Surrogate-model predictions for known or invented materials (not first-principles results)

Q: What does ML-r2SCAN give for LaCu2Al5 (Immm)?
A: The ε_2 at 1.5 eV excluding the intraband (Drude) term is 32.

Task: estimate the ML-r2SCAN result for As3B (No. 44).
Answer: ε_2 at 1.5 eV excluding the intraband (Drude) term 10

Task: estimate the ML-r2SCAN result for Y4GaTe3 (P63/mmc).
Answer: ε_2 at 1.5 eV excluding the intraband (Drude) term 12

Task: estimate the ML-r2SCAN result for Ca2Pd3AgAl4 (No. 115).
Answer: ε_2 at 1.5 eV excluding the intraband (Drude) term 16

Q: What does ML-r2SCAN give for MgIn (Pm-3m)?
A: The ε_2 at 1.5 eV excluding the intraband (Drude) term is 16.

Task: estimate the ML-r2SCAN result for HfVSi (No. 62).
Answer: ε_2 at 1.5 eV excluding the intraband (Drude) term 26

Task: estimate the ML-r2SCAN result for Al2Sb2PN3 (No. 129).
Answer: ε_2 at 1.5 eV excluding the intraband (Drude) term 7

Task: estimate the ML-r2SCAN result for Sc3RhAg (No. 11).
Answer: ε_2 at 1.5 eV excluding the intraband (Drude) term 21